Approximate values: calculated results with some random noise added.

[approximate HSE] The (+5/+3) transition level above the valence band for the complex formed by a N-on-O substitution and a Ca-on-Y substitution in cubic Y2O3 (remark: the host may rearrange around Ca_Y–N_O(+5); Ca_Y–N_O(+5) may not be converged) is 0.2 eV.
The predicted E_rel (Ge site, Si0.75Ge0.25 interior, main interface site = 0) for Si0.75Ge0.25 on (110) Si with S substitution for either Ge or Si at the interface (sheet concentration of 1.19×10¹⁴ atoms/cm²) (remark: the alloy is an ordered stand-in), using approximate r²SCAN, is about -0.01 eV.
In approximate HSE, the (+5/+2) transition level above the valence band associated with the complex formed by a H interstitial defect and a N-on-O substitution in monoclinic ZrO2 (P21/c) (remark: N_O–H_i(+5) may not be converged) is about 1.51 eV.
In this work, the pair binding energy for neutral defects (energy released on pairing) for the complex formed by a F-on-C substitution and an As-on-Si substitution in 4H-SiC at the approximate HSE level is 3.1 eV.
With approximate r²SCAN+rVV10 with HSE06 band edges, the conduction band offset (top layer relative to the bottom layer) for monolayer ZrS3 stacked on monolayer PtTeSe is about 0.18 eV.
Checked the approximate PBE0 pair binding energy for B_Si⁻¹ + Y_Hf⁻¹ -> (B_Si–Y_Hf)⁻² (energy released on pairing) for B on Si's site next to Y on Hf's site in HfSiO4 (I41/amd) and got about -0.5 eV.
Within the approximate HSE approximation, the pair binding energy for neutral defects (energy released on pairing) for the complex formed by a La-on-Hf substitution and an Al-on-Hf substitution in m-HfO2 (remark: the host may rearrange around Al_Hf–La_Hf(0)) takes the value about 2.3 eV.
We report the approximate HSE pair binding energy for neutral defects (energy released on pairing) for the complex formed by an Y-on-La substitution and a Sr-on-La substitution in A-La2O3 as about -0.2 eV.
